Every entry in this file is a machine-learned estimate of what the listed functional would return, not a calculated or measured result. Some random noise has been added.

With exchange and correlation described by ML-DFT-HSE06, the binding energy E_b for neutral pair from neutral constituents (> 0 is attractive) for Au on Si's site next to Ta on Si's site in diamond cubic Si (Fd-3m) is about 1.6 eV.
For a system consisting of a single Mg2Bi2V defect in germanium, the ML-DFT-HSE06 overall cluster binding energy (all species neutral, positive when more stable than the fully separated parts) is about 5.8 eV.
In the case of Br at a substitutional site paired with Mn at a substitutional site in silicon, the binding energy E_b for neutral pair from neutral constituents (energy released on pairing) from ML-DFT-HSE06 is 2.1 eV.
For a system consisting of a complex of a substitutional Zr dopant and a Cu interstitial defect in Ge (germanium), the ML-DFT-HSE06 association energy (neutral defects, > 0 is attractive) is 2.6 eV.
ML-DFT-HSE06 | vanadium on the Si site adjacent to the Zn interstitial in zinc blende Si₀.₅Ge₀.₅ (chemically ordered alloy) | pairing energy (energy released on pairing) for neutral pair from neutral constituents | 2.9 eV
The ML-DFT-HSE06 data give the binding energy Eb (positive = bound) for neutral defects for a vanadium dopant on a Si site complexed with a Ru interstitial in zinc-blende SiGe (F-43m, ordered alloy) as 1.3 eV.
The cluster binding energy (isolated neutral vacancy and dopants minus the neutral cluster) obtained with ML-DFT-HSE06 for the GaAs3V cluster in diamond cubic silicon is 6.80 eV.
The predicted E_bind (neutral pair from neutral constituents, > 0 is attractive) for calcium on the germanium site complexed with tungsten at an interstitial site (Ca_Ge–W_i) in zinc blende Si0.5Ge0.5 (alloy in an ordered configuration), using ML-DFT-HSE06, is 2.0 eV.
In this work, the binding energy (positive if they attract) (between neutral defects) for Ga on Si's site next to interstitial W in diamond cubic Si (Fd-3m) at the ML-DFT-HSE06 level is about 1.41 eV.
Note that the ML-DFT-HSE06 binding energy E$_b$ (neutral pair from neutral constituents, > 0 is attractive) for interstitial Cu next to interstitial Na in zinc-blende SiGe (F-43m, an ordered alloy) is 0.9 eV.
The ML-DFT-HSE06 data give the binding energy (neutral defects, energy cost of separating the pair) for Mg on Ge's site next to Ta on Ge's site in diamond-cubic Ge (Fd-3m) as 1.5 eV.
We consider C on Si's site next to interstitial Sc in zinc-blende SiGe (F-43m, an ordered alloy), for which the ML-DFT-HSE06 binding energy of the complex (neutral defects, > 0 is attractive) is about 1.1 eV.
The value we adopt for the ML-DFT-HSE06 binding energy (positive if they attract) (between neutral defects) of the Al_i-Cr_Si complex in diamond cubic Si is 3.8 eV.
For Hf on Ge's site next to interstitial S in zinc-blende SiGe (F-43m, an ordered alloy), the binding energy (positive if they attract) (between neutral defects) expected from ML-DFT-HSE06 is 2.34 eV.
